Properties predicted by machine learning for known or invented materials:

Compound & Theory & Result \\
\hline
junction between InP and Zn$_{0.6875}$Mg$_{0.3125}$S$_{0.1875}$Se$_{0.8125}$, pseudomorphic on GaAs(110) & ML-HSE06 + spin-orbit coupling & predicted bandgap of Zn$_{0.6875}$Mg$_{0.3125}$S$_{0.1875}$Se$_{0.8125}$ 2.7 eV \\
junction between Si$_{0.0625}$Ge$_{0.9375}$ and Zn$_{0.4375}$Cd$_{0.5625}$S, pseudomorphic on Al$_{0.1875}$Ga$_{0.8125}$As(110) & ML-HSE06 + spin-orbit coupling & predicted bandgap of Zn$_{0.4375}$Cd$_{0.5625}$S 2.5 eV \\
junction between In$_{0.375}$Al$_{0.4375}$Ga$_{0.1875}$As and In$_{0.75}$Ga$_{0.25}$As, pseudomorphic on InP(001) & ML-HSE06 + spin-orbit coupling & predicted bandgap of In$_{0.75}$Ga$_{0.25}$As 0.45 eV \\
junction between AlAs$_{0.0625}$Sb$_{0.9375}$ and In$_{0.4375}$Ga$_{0.5625}$Sb, pseudomorphic on InAs(001) & ML-HSE06 + spin-orbit coupling & predicted bandgap of In$_{0.4375}$Ga$_{0.5625}$Sb 0.34 eV \\
junction between AlSb and GaAs$_{0.25}$Sb$_{0.75}$, pseudomorphic on InSb(001) & ML-HSE06 + spin-orbit coupling & predicted bandgap of GaAs$_{0.25}$Sb$_{0.75}$ 0.08 eV \\
junction between AlAs$_{0.6875}$Sb$_{0.3125}$ and Al$_{0.3125}$Ga$_{0.6875}$As$_{0.5625}$Sb$_{0.4375}$, pseudomorphic on GaAs$_{0.75}$Sb$_{0.25}$(001) & ML-HSE06 + spin-orbit coupling & predicted bandgap of Al$_{0.3125}$Ga$_{0.6875}$As$_{0.5625}$Sb$_{0.4375}$ 1.2 eV \\
junction between InAs$_{0.1875}$P$_{0.8125}$ and Cd$_{0.625}$Mg$_{0.375}$S$_{0.6875}$Se$_{0.25}$Te$_{0.0625}$, pseudomorphic on InP(001) & ML-HSE06 + spin-orbit coupling & predicted bandgap of Cd$_{0.625}$Mg$_{0.375}$S$_{0.6875}$Se$_{0.25}$Te$_{0.0625}$ 2.2 eV \\
Al0.4375Ga0.5625As/In0.0625Ga0.9375As0.875Sb0.125 on Si0.46875Ge0.53125(001) & ML-HSE06 + spin-orbit coupling & predicted bandgap of In$_{0.0625}$Ga$_{0.9375}$As$_{0.875}$Sb$_{0.125}$ 0.9 eV \\
junction between AlAs$_{0.9375}$P$_{0.0625}$ and Ge, pseudomorphic on Te(001) & ML-HSE06 + spin-orbit coupling & predicted bandgap of Ge 0.10 eV \\
junction between GaAs$_{0.1875}$Sb$_{0.8125}$ and GaSb, pseudomorphic on Zn$_{0.25}$Cd$_{0.75}$Se(001) & ML-HSE06 + spin-orbit coupling & predicted bandgap of GaSb 0.7 eV \\
junction between Zn$_{0.3125}$Cd$_{0.6875}$Se and Al$_{0.8125}$Ga$_{0.1875}$As$_{0.4375}$Sb$_{0.5625}$, pseudomorphic on In$_{0.875}$Al$_{0.125}$As(001) & ML-HSE06 + spin-orbit coupling & predicted bandgap of Al$_{0.8125}$Ga$_{0.1875}$As$_{0.4375}$Sb$_{0.5625}$ 1.4 eV \\
junction between Al$_{0.3125}$Ga$_{0.6875}$As and InP, pseudomorphic on GaAs$_{0.3125}$Sb$_{0.6875}$(001) & ML-HSE06 + spin-orbit coupling & predicted bandgap of InP 1.3 eV \\
In0.5625Al0.4375P/Al0.4375Ga0.5625As on GaAs(001) & ML-HSE06 + spin-orbit coupling & predicted bandgap of Al$_{0.4375}$Ga$_{0.5625}$As 1.9 eV \\
junction between In$_{0.8125}$Ga$_{0.1875}$As$_{0.9375}$P$_{0.0625}$ and GaSb, pseudomorphic on GaSb(001) & ML-HSE06 + spin-orbit coupling & predicted bandgap of GaSb 0.58 eV \\
junction between In$_{0.75}$Ga$_{0.25}$As$_{0.8125}$Sb$_{0.1875}$ and In$_{0.3125}$Ga$_{0.6875}$Sb, pseudomorphic on InAs$_{0.875}$P$_{0.125}$(001) & ML-HSE06 + spin-orbit coupling & predicted bandgap of In$_{0.3125}$Ga$_{0.6875}$Sb 0.37 eV \\
AlAs0.1875P0.8125/In0.125Al0.875As on GaAs0.8125Sb0.1875(110) & ML-HSE06 + spin-orbit coupling & predicted bandgap of In$_{0.125}$Al$_{0.875}$As 2.0 eV \\
In0.1875Al0.125Ga0.6875As/Al0.375Ga0.625As0.5Sb0.5 on InP(110) & ML-HSE06 + spin-orbit coupling & predicted bandgap of Al$_{0.375}$Ga$_{0.625}$As$_{0.5}$Sb$_{0.5}$ 1.2 eV \\
junction between In$_{0.1875}$Al$_{0.8125}$As$_{0.0625}$P$_{0.9375}$ and GaAs, pseudomorphic on Al$_{0.375}$Ga$_{0.625}$As(001) & ML-HSE06 + spin-orbit coupling & predicted bandgap of GaAs 1.3 eV \\
junction between Si and GaAs, pseudomorphic on Si$_{0.03125}$Ge$_{0.96875}$(001) & ML-HSE06 + spin-orbit coupling & predicted bandgap of GaAs 1.1 eV \\
junction between InAs$_{0.625}$P$_{0.375}$ and In$_{0.6875}$Ga$_{0.3125}$P, pseudomorphic on InP(001) & ML-HSE06 + spin-orbit coupling & predicted bandgap of In$_{0.6875}$Ga$_{0.3125}$P 1.3 eV \\
junction between Si$_{0.5}$Ge$_{0.5}$ and Ge, pseudomorphic on GaAs$_{0.75}$P$_{0.25}$(001) & ML-HSE06 + spin-orbit coupling & predicted bandgap of Ge 0.7 eV \\
junction between In$_{0.8125}$Al$_{0.1875}$As$_{0.1875}$P$_{0.8125}$ and In$_{0.5625}$Al$_{0.4375}$As, pseudomorphic on AlAs$_{0.25}$Sb$_{0.75}$(001) & ML-HSE06 + spin-orbit coupling & predicted bandgap of In$_{0.5625}$Al$_{0.4375}$As 1.0 eV \\
junction between In$_{0.125}$Al$_{0.875}$As and ZnS$_{0.1875}$Te$_{0.8125}$, pseudomorphic on InP(001) & ML-HSE06 + spin-orbit coupling & predicted bandgap of ZnS$_{0.1875}$Te$_{0.8125}$ 1.8 eV \\
junction between In$_{0.375}$Al$_{0.125}$Ga$_{0.5}$As and Zn$_{0.9375}$Cd$_{0.0625}$Te, pseudomorphic on InAs$_{0.6875}$P$_{0.3125}$(001) & ML-HSE06 + spin-orbit coupling & predicted bandgap of Zn$_{0.9375}$Cd$_{0.0625}$Te 1.9 eV \\
In0.3125Al0.125Ga0.5625As/In0.375Al0.625As on InP(001) & ML-HSE06 + spin-orbit coupling & predicted bandgap of In$_{0.375}$Al$_{0.625}$As 1.6 eV \\
junction between Al$_{0.125}$Ga$_{0.875}$As and In$_{0.3125}$Ga$_{0.6875}$As$_{0.5625}$P$_{0.4375}$, pseudomorphic on InP(001) & ML-HSE06 + spin-orbit coupling & predicted bandgap of In$_{0.3125}$Ga$_{0.6875}$As$_{0.5625}$P$_{0.4375}$ 0.9 eV \\
GaAs0.625Sb0.375/InAs on GaSb(001) & ML-HSE06 + spin-orbit coupling & predicted bandgap of InAs 0.26 eV \\
junction between In$_{0.3125}$Ga$_{0.6875}$Sb and In$_{0.625}$Ga$_{0.375}$As$_{0.8125}$Sb$_{0.1875}$, pseudomorphic on In$_{0.6875}$Al$_{0.3125}$Sb(001) & ML-HSE06 + spin-orbit coupling & predicted bandgap of In$_{0.625}$Ga$_{0.375}$As$_{0.8125}$Sb$_{0.1875}$ 0.08 eV \\
junction between AlAs$_{0.875}$Sb$_{0.125}$ and Hg$_{0.125}$Zn$_{0.3125}$Mg$_{0.5625}$S$_{0.125}$Se$_{0.875}$, pseudomorphic on Si$_{0.75}$Ge$_{0.25}$(001) & ML-HSE06 + spin-orbit coupling & predicted bandgap of Hg$_{0.125}$Zn$_{0.3125}$Mg$_{0.5625}$S$_{0.125}$Se$_{0.875}$ 2.2 eV \\
junction between AlAs$_{0.4375}$P$_{0.5625}$ and AlAs$_{0.75}$Sb$_{0.25}$, pseudomorphic on In$_{0.25}$Ga$_{0.75}$As(001) & ML-HSE06 + spin-orbit coupling & predicted bandgap of AlAs$_{0.75}$Sb$_{0.25}$ 1.6 eV \\
GaSb/In0.75Ga0.25P on GaAs(110) & ML-HSE06 + spin-orbit coupling & predicted bandgap of In$_{0.75}$Ga$_{0.25}$P 1.6 eV \\
CdTe/CdS0.1875Te0.8125 on CdTe(001) & ML-HSE06 + spin-orbit coupling & predicted bandgap of CdS$_{0.1875}$Te$_{0.8125}$ 1.1 eV \\